{"compound": "KSr2GdSn12O16", "space_group": "P3", "system": "(10-12) surface", "method": "ML-r2SCAN", "ionization potential [eV]": 4.53}
{"compound": "TlAgZrSe3", "space_group": "#11", "system": "(001) surface", "method": "ML-r2SCAN+rVV10", "ionization potential [eV]": 4.87}
{"compound": "Sr3Ca2Ti6PbO18", "space_group": "#42", "system": "(010) surface", "method": "ML-r2SCAN", "ionization potential [eV]": 5.96}
{"compound": "Sr2CuO2F", "space_group": "#166", "system": "(10-14) surface", "method": "ML-r2SCAN+rVV10", "ionization potential [eV]": 3.62}
{"compound": "Sr8In4Br6O11", "space_group": "#15", "system": "(331) surface", "method": "ML-r2SCAN", "ionization potential [eV]": 4.81}
{"compound": "K3Mg2F7", "space_group": "#139", "system": "(118) surface", "method": "ML-r2SCAN+rVV10", "ionization potential [eV]": 6.94}
{"compound": "Na3Y2ScSe6", "space_group": "#12", "system": "(20-1) surface", "method": "ML-r2SCAN", "ionization potential [eV]": 4.96}
{"compound": "Li2BiAsS4", "space_group": "#4", "system": "(101) surface", "method": "ML-r2SCAN", "ionization potential [eV]": 5.47}
{"compound": "calcite-type barium carbonate", "system": "(10-14) surface", "method": "ML-r2SCAN", "ionization potential [eV]": 5.21}
{"compound": "cesium orthovanadate", "space_group": "#31", "system": "(010) surface", "method": "ML-PBEsol", "ionization potential [eV]": 3.59}
{"compound": "SrBe4O5", "space_group": "#14", "system": "(10-1) surface", "method": "ML-r2SCAN", "ionization potential [eV]": 5.19}
{"compound": "MgCd2H6O6", "space_group": "#116", "system": "(001) surface", "method": "ML-r2SCAN+rVV10", "ionization potential [eV]": 5.67}
{"compound": "AgZn2BiSe4", "space_group": "#121", "system": "(102) surface", "method": "ML-r2SCAN", "ionization potential [eV]": 5.49}
{"compound": "Rb4Nb2O7", "space_group": "#12", "system": "(20-1) surface", "method": "ML-r2SCAN", "ionization potential [eV]": 4.61}
{"compound": "TlInGa2Se4", "space_group": "#97", "system": "(112) surface", "method": "ML-r2SCAN", "ionization potential [eV]": 5.30}
{"compound": "Cd2PdO4", "space_group": "Pbam", "system": "(111) surface", "method": "ML-r2SCAN", "ionization potential [eV]": 5.48}
{"compound": "sodium telluride", "space_group": "#19", "system": "(101) surface", "method": "ML-r2SCAN", "ionization potential [eV]": 4.04}
{"compound": "Mg5CaO6", "space_group": "#12", "system": "(131) surface", "method": "ML-r2SCAN", "ionization potential [eV]": 4.84}
{"compound": "BiCuSe2", "space_group": "#164", "system": "(0001) surface", "method": "ML-r2SCAN+rVV10", "ionization potential [eV]": 5.23}
{"compound": "ZrSnS4", "space_group": "#65", "system": "(001) surface", "method": "ML-r2SCAN", "ionization potential [eV]": 6.59}
{"compound": "Rb2HfTe3", "space_group": "#14", "system": "(10-1) surface", "method": "ML-r2SCAN", "ionization potential [eV]": 3.43}
{"compound": "La3Bi5O12", "space_group": "#1", "system": "(111) surface", "method": "ML-r2SCAN+U", "ionization potential [eV]": 4.95}
{"compound": "CaCu2O2", "space_group": "#62", "system": "(010) surface", "method": "ML-r2SCAN", "ionization potential [eV]": 4.01}
{"compound": "BaMg3GeN4", "space_group": "#8", "system": "(31-1) surface", "method": "ML-r2SCAN", "ionization potential [eV]": 3.37}